ML-r2SCAN+rVV10 gives a neutral S vacancy in Ba2Ca2CdS5 [Pnn2] (S-rich) an E_f of 3.24 eV.
ML-r2SCAN gives Sc4Al7Sb2P4 [I4/mmm] an intrinsic resistivity at 300 K of 24.2 μΩ-cm.
ML-HSE06 gives Li_{Ca} in calcium selenide [#225] (remark: further charges may be stable) a (0/+) level relative to the valence band maximum of 0.01 eV.
ML-r2SCAN predicts that NaSrBr₃ (sodium strontium bromide) [#148] has a rigidity modulus of 7.0 GPa.
ML-r2SCAN+rVV10 predicts that IrSb₂ (iridium antimonide) [#11] (remark: without LO-TO splitting) has a maximum zone-center phonon frequency (no LO-TO splitting) of 223 cm⁻¹.
ML-HSE06 predicts that LiI·H₂O [#51] has a static εr of 8.2.
ML-r2SCAN, from the Fermi surface predicts that LaY₂Ag intermetallic [#99] has an average plasma frequency of 2.83 eV.
ML-r2SCAN predicts that the (10-14) surface of Zr3PoO8 [R-3m] has a surface energy σ of 0.84 J/m2.
ML-r2SCAN+rVV10 gives AsLiNa₂Se₄ [#82] (300 K) an isotopically pure lattice thermal conductivity of 0.52 W/m-K.
ML-HSE06 gives As_{Se} in LaCuSe₂ (lanthanum copper selenide) [#14] (remark: further charges may be stable) a (−/0) level relative to the valence band maximum of 0.25 eV.
ML-r2SCAN gives an amorphous SiO₂/HfO₂ gate stack with 75% La–25% Lu oxide dipole layer (remark: a learned potential made the glass; this method failed a lab check; the HfO2 is largely crystalline) a Vth shift of -0.544 V.
ML-r2SCAN predicts that the (111) facet of Er₃TlN (erbium thallium nitride) [#221] has a surface energy σ of 1.51 J/m2.
ML-r2SCAN gives As₂FeO₆ (110) [#15] an ionization potential (IP) of 5.23 eV.
ML-r2SCAN+rVV10 with HSE06 band edges gives Pt₃Sn(111)/1L-SnS₂ (remark: this method failed a lab check) a ΦBn of 0.20 eV.
ML-r2SCAN predicts that Si₃Mo/a-ZrO₂ (remark: a learned potential made the glass; this method failed a lab check) has an eWF of 3.92 eV.
ML-r2SCAN+rVV10 gives Ga₅O₂₈Sc₅Y₆Zr₂ [#15] a rigidity modulus of 80 GPa.